1. tetragonal BaS3 (100) covered by cubic TaN (100): ML-r²SCAN+rVV10 (remark: this method failed a lab check) work of separation 2.0 J/m²
2. hexagonal WN (10-12) covered by body-centered cubic Na (110): ML-r²SCAN+rVV10 (remark: this method failed a lab check) work of separation 1.6 J/m²
3. rhombohedral NaInSe2 (10-14) covered by cubic ZrC (100): ML-r²SCAN+rVV10 (remark: this method failed a lab check) work of separation 0.7 J/m²
4. I-42d ZnSnP2(100) on I4/mmm Gd2BiO2(001), fit 3: ML-r²SCAN+rVV10 (remark: this method failed a lab check) work of separation 2.3 J/m²
5. cubic NaF (100) covered by cubic LaTe (100): ML-r²SCAN+rVV10 (remark: this method failed a lab check) work of separation 0.3 J/m²
6. hexagonal C (0001) covered by orthorhombic CrB (010): ML-r²SCAN+rVV10 (remark: this method failed a lab check) work of separation 1.2 J/m²
7. orthorhombic Mg2SiO4 (100) covered by orthorhombic AlO2H (100): ML-r²SCAN+rVV10 (remark: this method failed a lab check) work of separation 1.0 J/m²
8. monoclinic ScAl3N4 (010) [wurtzite (11-20)] covered by orthorhombic SrSi6N8 (100): ML-r²SCAN+rVV10 (remark: this method failed a lab check) work of separation 2.9 J/m²
9. orthorhombic BaMgF4 (010) covered by orthorhombic FeP2 (010): ML-r²SCAN+rVV10 (remark: this method failed a lab check) work of separation 0.3 J/m²
10. Pm-3m BaSnO3(100) on P63mc GaN(11-20): ML-r²SCAN+rVV10 (remark: this method failed a lab check) work of separation 2.5 J/m²
11. pyrochlore Bi2Ir2O7 (100) covered by cubic InP (110): ML-r²SCAN+rVV10 (remark: this method failed a lab check) work of separation 1.6 J/m²
12. I-42d MgGeAs2(101) on P-3m1 MgAl2C2(0001): ML-r²SCAN+rVV10 (remark: this method failed a lab check) work of separation 0.9 J/m²
13. hexagonal WC (10-10) covered by rhombohedral Zr3O (10-11): ML-r²SCAN+rVV10 (remark: this method failed a lab check) work of separation 4.5 J/m²
14. anti-K2NiF4-type Ca4P2O (101) covered by cubic HfO2 (110), coincidence cell 2: ML-r²SCAN+rVV10 (remark: this method failed a lab check) work of separation 1.6 J/m²
15. cubic BaSnO3 (100) covered by cubic CdTe (110): ML-r²SCAN+rVV10 (remark: this method failed a lab check) work of separation 0.6 J/m²
16. cubic Co2MnGa (100) covered by body-centered cubic Li (111), coincidence cell 2: ML-r²SCAN+rVV10 (remark: this method failed a lab check) work of separation 2.4 J/m²
17. cubic AlP (100) covered by InSe (0001) [P6_3/mmc], coincidence cell 4: ML-r²SCAN+rVV10 (remark: this method failed a lab check) work of separation 0.4 J/m²
18. P63/mmc Mg(0001) on Pbam Ca2SnO4(101): ML-r²SCAN+rVV10 (remark: this method failed a lab check) work of separation 1.2 J/m²
19. Fd-3m C(100) on Fm-3m SrF2(110): ML-r²SCAN+rVV10 (remark: this method failed a lab check) work of separation 0.4 J/m²
20. Pnma NiGe(001) on P6/mmm CoSn(0001): ML-r²SCAN+rVV10 (remark: this method failed a lab check) work of separation 3.1 J/m²
21. stannite-type Cu2CdSnTe4 (001) covered by orthorhombic PtO2 (010): ML-r²SCAN+rVV10 (remark: this method failed a lab check) work of separation 1.2 J/m²
22. tetragonal CuAlS2 (101) covered by hexagonal InN (0001)A: ML-r²SCAN+rVV10 (remark: this method failed a lab check) work of separation 1.7 J/m²
23. cubic Ca3BiN (110) covered by cubic CuBr (110): ML-r²SCAN+rVV10 (remark: this method failed a lab check) work of separation 1.0 J/m²
24. tetragonal VNi3 (112) covered by monoclinic Sc2Si2O7 (110): ML-r²SCAN+rVV10 (remark: this method failed a lab check) work of separation 1.9 J/m²